Output of a DFT surrogate for materials that may not exist (not calculations)

Within ML-r2SCAN+rVV10, monoclinic SeZnSb (space group C2/m) is found to have a band gap pressure coefficient of -47 meV/GPa.

hexagonal SnPtS3 (space group P6_3/mmc) was studied in ML-r2SCAN, where its band gap pressure coefficient equals -129 meV/GPa.

Within ML-r2SCAN, monoclinic KHC3O2 (space group P2_1/c) is found to have a band gap pressure coefficient of -28 meV/GPa.

Within ML-r2SCAN, monoclinic Na2La6Br9N3Cl2 (space group P2_1/c) is found to have a band gap pressure coefficient of -26 meV/GPa.